Surrogate-model predictions

Calculations on Li2S (110) with a CuTe (001) overlayer with estimated r²SCAN+rVV10 (remark: this method failed a lab check: work of separation) yield a work of separation of 0.27 J/m².

With estimated r²SCAN+rVV10, we obtain for B (01-12) with a SrCaSn (100) overlayer a work of separation of 2.06 J/m².

Calculations on P6/mmm SrPd5(11-21) on I-42m V3S(101) with estimated r²SCAN+rVV10 yield a work of separation of 3.71 J/m².

With estimated r²SCAN+rVV10, we obtain for V2AlC (0001) with a RuAl (111) overlayer a work of separation of 5.34 J/m².

With estimated r²SCAN+rVV10, we obtain for Ag2MoO4 (111) with a ThSe2 (101) overlayer a work of separation of 0.98 J/m².

With estimated r²SCAN+rVV10, we obtain for I4/mmm Na4OI2(001) on Pnnm RuSb2(110) a work of separation of 0.25 J/m².

Calculations on Cc Ga2Se3(010) on R-3m CdCl2(0001) with estimated r²SCAN+rVV10 yield a work of separation of 0.16 J/m².

Calculations on ZrMo2O8 (001) with a CuGaSe2 (110) overlayer with estimated r²SCAN+rVV10 yield a work of separation of 0.6 J/m².

Calculations on Tb2O2Te (101) with a NbRu (111) overlayer with estimated r²SCAN+rVV10 (remark: this method failed a lab check: work of separation) yield a work of separation of 2.12 J/m².

Calculations on Si (100) with a Cu6Sn5 (001) overlayer with estimated r²SCAN+rVV10 (remark: this method failed a lab check: work of separation) yield a work of separation of 2.04 J/m².

With estimated r²SCAN+rVV10, we obtain for CuAlSe2 (110) with a Ga2Te5 (101) overlayer a work of separation of 0.79 J/m².

With estimated r²SCAN+rVV10, we obtain for Fm-3m PaN(111) on P63/mmc Ti(10-11) a work of separation of 3.46 J/m².